Machine-learning estimates, not calculations

ruthenium dioxide (101) grown on pentavanadium trisilicide (101)
functional: ML-estimated r²SCAN+rVV10
ideal work of separation: 4.44 J m⁻²

nickel arsenide (10-10) grown on copper aluminum disulfide (110)
functional: ML-estimated r²SCAN+rVV10
remark: this method failed a lab check: work of separation
ideal work of separation: 1.1 J m⁻²

Pd7Se4(010) grown on lanthanum lutetium oxide (001)
functional: ML-estimated r²SCAN+rVV10
remark: this method failed a lab check: work of separation
ideal work of separation: 1.25 J m⁻²

niobium phosphide (103) grown on rubidium fluoride (100)
functional: ML-estimated r²SCAN+rVV10
remark: this method failed a lab check: work of separation
ideal work of separation: 0.4 J m⁻²

Fm-3m BaSe(100) on P63/m PrBr3(11-20)
functional: ML-estimated r²SCAN+rVV10
ideal work of separation: 0.21 J m⁻²

Pm-3m ZrRh3(110) on I-4 Ni3P(110)
functional: ML-estimated r²SCAN+rVV10
ideal work of separation: 3.46 J m⁻²

Fm-3m ZrO2(110) on F-43m AlSb(110)
functional: ML-estimated r²SCAN+rVV10
ideal work of separation: 1.31 J m⁻²

P4/nmm NdSF(001) on I-4 ZnGa2Se4(100)
functional: ML-estimated r²SCAN+rVV10
ideal work of separation: 0.34 J m⁻²